Surrogate-model predictions

Calculations on a silicon-for-oxygen substitution adjacent to a strontium-for-aluminum substitution (SiO–SrAl) in rhombohedral LaAlO3 with ML-predicted HSE06 yield a binding energy (positive if they attract) (Si_O(+6) + Sr_Al(-1) → Si_O–Sr_Al(+5)) of 2.63 eV.
With surrogate HSE06, we obtain for a missing nitrogen atom adjacent to a missing nitrogen atom (VN–VN) in Si2N2O [Cmc21] a binding energy (positive if they attract) (between neutral defects) of 1.53 eV.
With surrogate HSE06, we obtain for interstitial K next to interstitial N in cubic Y2O3 [Ia-3] a binding energy (positive if they attract) (between neutral defects) of 3.42 eV.
Calculations on Zn on Mo's site next to interstitial Cu in 2H-MoS2 [P63/mmc] with surrogate HSE06 yield a binding energy (positive if they attract) (between neutral defects) of 1.84 eV.
With surrogate HSE06, we obtain for interstitial Cl next to interstitial N in diamond-cubic Ge [Fd-3m] a binding energy (positive if they attract) (Fermi level at the valence band's top) of 0.87 eV.
With surrogate HSE06, we obtain for an arsenic-for-zinc substitution adjacent to antisite zinc on the gallium sublattice (AsZn–ZnGa) in InGaZnO4 [P2/m] (compositionally ordered alloy) a binding energy (positive if they attract) (between neutral defects) of 2.86 eV.
With ML-estimated HSE06, we obtain for a carbon interstitial adjacent to interstitial zinc (C(i)–Zn(i)) in cubic ZnSe a binding energy (positive if they attract) (C_i(-1) + Zn_i(+2) → C_i–Zn_i(+1)) of 1.72 eV.
Calculations on Fe on Si's site next to Ge on Si's site in α-quartz SiO2 [P3221] with estimated HSE06 yield a binding energy (positive if they attract) (Fe_Si(-1) + Ge_Si(0) → Fe_Si–Ge_Si(-1)) of 0.01 eV.
Calculations on P on Si's site next to interstitial Ni in diamond cubic Si [Fd-3m] with surrogate HSE06 yield a binding energy (positive if they attract) (between neutral defects) of -0.07 eV.
With ML-HSE06, we obtain for a chromium interstitial adjacent to a lithium interstitial (Cr(i)–Li(i)) in zinc blende InP [F-43m] a binding energy (positive if they attract) (Fermi level at mid-gap) of -0.13 eV.
With surrogate HSE06, we obtain for P on Zr's site next to S on O's site in HfZrO4 [Pc] (an ordered alloy) a binding energy (positive if they attract) (P_Zr(-1) + S_O(0) → P_Zr–S_O(-1)) of 1.3 eV.
With estimated HSE06, we obtain for a missing zinc atom adjacent to an iron interstitial (V(Zn)–Fe(i)) in zincite (ZnO) a binding energy (positive if they attract) (Fermi level at mid-gap) of 4.23 eV.
With ML-predicted HSE06, we obtain for a germanium-for-gallium substitution adjacent to a carbon interstitial (Ge(Ga)–C(i)) in beta-Ga2O3 [C2/m] a binding energy (positive if they attract) (Ge_Ga(+1) + C_i(0) + 2 e⁻ → Ge_Ga–C_i(-1)) of 0.18 eV.
With ML-HSE06, we obtain for La on Hf's site next to Mn on Hf's site in monoclinic HfO2 [P21/c] a binding energy (positive if they attract) (La_Hf(-1) + Mn_Hf(+1) → La_Hf–Mn_Hf(0)) of 0.69 eV.
Calculations on a substitutional sulfur atom adjacent to a vanadium interstitial in diamond (C) with ML-predicted HSE06 yield a binding energy (positive if they attract) (S_C(0) + vanadium_i(-1) → S_C–vanadium_i(-1)) of 3.48 eV.
With ML-HSE06, we obtain for a carbon-for-arsenic substitution adjacent to a lithium-for-gallium substitution (CAs–LiGa) in ZB GaAs a binding energy (positive if they attract) (C_As(-1) + Li_Ga(-1) → C_As–Li_Ga(-2)) of -0.14 eV.